README: all listed values are machine-learned estimates of what the stated method would give and should not be cited as calculations or measurements. Some random noise has been added.

Going by estimated r²SCAN, the dopant segregation energy (positive if the dopant prefers the semiconductor interior to every interface site) for Ga substituting for Ge at the interface of germanium (001) with an overlayer of titanium dioxide (remark: an idealized interface; a learned potential made the glass) should be -0.1 eV.
This section concerns the P-on-Si substitution at the interface of SiGe (110) with an overlayer of tantalum (remark: an idealized interface), whose energy of segregation (dopant at the optimal interface site minus dopant in the semiconductor) in estimated r²SCAN is about -1.2 eV.
The dopant segregation energy that estimated r²SCAN assigns to one Te atom in place of a host Si atom at the interface that SiGe (001) forms with rhenium monosilicide (remark: an idealized interface) is -2.4 eV.
Going by estimated r²SCAN, the solute segregation energy (energy with the dopant at its preferred interface site less that with it in the semiconductor) for one vanadium atom in an interstitial position at the SiGe (001) face beneath a layer of lanthanum (remark: an idealized interface) should be -1.3 eV.
This section concerns a single Cr interstitial placed at the lithium-on-germanium (111) interface (remark: an idealized interface), whose interface segregation energy in estimated r²SCAN is -1.49 eV.
In estimated r²SCAN, the interfacial segregation energy (energy at the preferred interface site, taking the semiconductor interior as zero) associated with an interface between La₅Si₃ (relaxed from COD 1531377) and SiGe (001) containing interstitial Ag (remark: an idealized interface) is -2.86 eV.
Based on estimated r²SCAN, the segregation energy (minimum dopant energy over interface sites minus its energy within the semiconductor) for one As atom in place of a host Ge atom in the interfacial region of Hf₃Ge₂/germanium (110) (remark: an idealized interface) is estimated at -1.4 eV.
We report the estimated r²SCAN segregation energy (final minus initial energy as the dopant leaves the semiconductor interior for the best interface site) for an interstitial H atom at an interface site in the aluminum/SiGe (001) stack (remark: an idealized interface) as about -0.9 eV.
For the YPt₂ (relaxed from COD 2310882)/silicon (110) heterointerface hosting one Zr atom in an interstitial position (remark: an idealized interface), estimated r²SCAN gives the bulk-to-interface segregation energy as about -1.9 eV.
Estimated r²SCAN puts the bulk-to-interface segregation energy for S substituting for Ge placed at the nickel disilicide (fluorite type)-on-germanium (001) interface (remark: an idealized interface) at -2.4 eV.
In the case of one Nb atom in an interstitial position at the calcium monosilicide/germanium (001) interface (remark: an idealized interface), the dopant segregation energy (positive if the dopant prefers the semiconductor interior to every interface site) from estimated r²SCAN is about -1.2 eV.
